| Formula | Symmetry | System | Theory | Remark | Result |
|---|---|---|---|---|---|
| Pt (111)/B-terminated Mo₂B (001) (CuAl2 structure) | - | - | ML-r2SCAN+rVV10 | this method failed a lab check | ideal work of separation (W_sep) 4.52 J/m^2 |
| Li₂BeSeS | P3m1 | - | ML-r2SCAN+rVV10 | - | average electron effective mass 0.47 m₀ |
| Sr3Al2P4 | Pnnm | V on Al's site | ML-HSE06 hybrid DFT | further charges may be stable | transition level ε(+/0) measured from the VBM 0.28 eV |
| KHg₄Ga₅Se₆S₆ | P1 | - | ML-r2SCAN meta-GGA | - | average electron effective mass 0.188 m₀ |
| CoHfF₆ | C2/m | - | ML-r2SCAN+U | - | m_h* 33 m₀ |
| LaSc₀.₂₅Al₀.₇₅O₃/NaSb₀.₅Ta₀.₅O₃ heterojunction, (001) orientation, at the in-plane lattice constant of Ca₀.₅Pb₀.₅Zr₀.₅Ge₀.₅O₃ | - | - | an ML model of a dielectric-dependent hybrid + SOC | this method failed a lab check | CBM of the second layer relative to the first layer -1.39 eV |
| Rb2Ca2ZnSnO8 | C2/m | - | ML-r2SCAN meta-GGA | - | E_f -1.82 eV per atom |
| amorphous SiO₂/HfO₂ stack with an oxide layer whose cations are 75% europium and 25% lithium | - | - | ML-r2SCAN meta-GGA | a learned potential made the glass; this method failed a lab check; the HfO2 is largely crystalline | ΔVt -0.580 V |